Surrogate-model predictions

* In(110) [I4/mmm]/Fe3Al2Si4(001) [Cmcm] interface: surrogate r2SCAN+rVV10 work of separation 2.3 J m-2
* CoSi2(111) [Fm-3m]/Ti3B4(001) [Immm] interface: surrogate r2SCAN+rVV10 work of separation 3.7 J m-2
* Si-terminated W5Si3(110) (W5Si3 structure) covered by Al3Sc(111): surrogate r2SCAN+rVV10 (remark: this method has passed no lab check, and failed one on pairs that react) work of separation 2.4 J m-2
* P63/mcm Nb5N6(10-12) on P42/mnm GeO2(101): surrogate r2SCAN+rVV10 (remark: this method failed a lab check: work of separation) work of separation 1.9 J m-2